{"compound": "amorphous La64Si34Mn2 oxide", "method": "ML-r²SCAN", "remark": "a learned potential made the glass", "formation energy [eV/atom]": -3.5}
{"compound": "GeV₄Se₈", "space_group": "I4̄m2", "system": "paired Ge-on-V and V-on-Ge antisites, charge: 0", "method": "ML-r²SCAN", "energy to exchange two nearby atoms [eV]": 1.2}
{"compound": "Hf₅Ge₃(0001) contact on La₄Ti₃O₁₂(0001)", "method": "ML-r²SCAN+rVV10 with HSE06 band edges", "remark": "this method failed a lab check", "electron barrier [eV]": 0.4}
{"compound": "1L platinum disulfide in contact with vanadium diselenide", "method": "ML-r²SCAN+rVV10 with HSE06 band edges", "remark": "this method failed a lab check", "electron barrier [eV]": 0.9}
{"compound": "C2/m Sb2AsS2(20-1) on P21/m PbTi3O7(101)", "method": "ML-r²SCAN+rVV10 with HSE06 band edges", "valence offset (film less substrate) [eV]": 2.5}
{"compound": "In₂AlN₃", "space_group": "Cmc2₁", "system": "(310)-oriented surface", "method": "ML-r²SCAN", "ionization potential [eV]": 5.4}
{"compound": "amorphous Al64La32Y4 oxide", "method": "ML-r²SCAN", "remark": "a learned potential made the glass", "static dielectric constant": 14}
{"compound": "non-crystalline Al₁₅.₁Nb₁₀.₂Ta₇.₆O₆₇.₁", "method": "ML-r²SCAN+rVV10", "remark": "a learned potential made the glass", "density [g/cm³]": 4.9}
{"compound": "monolayer PtS2 on Td-MoTe2", "method": "ML-r²SCAN+rVV10 with HSE06 band edges", "remark": "this method failed a lab check", "electron barrier [eV]": 0.7}
{"compound": "ScNi₂Ga on top of diamond(100)", "method": "ML-r²SCAN with HSE06 band edges", "remark": "this method failed a lab check", "electron barrier [eV]": 4.1}
{"compound": "CaRuTe₂", "space_group": "P2₁/m", "method": "ML-r²SCAN, quasi-harmonic to first order", "mean linear thermal expansion at 300 K by r2SCAN [10⁻⁶/K]": 14}
{"compound": "MnOsO4", "space_group": "I41md", "system": "neutral O vacancy, O-rich", "method": "ML-r²SCAN", "formation energy [eV]": 3.9}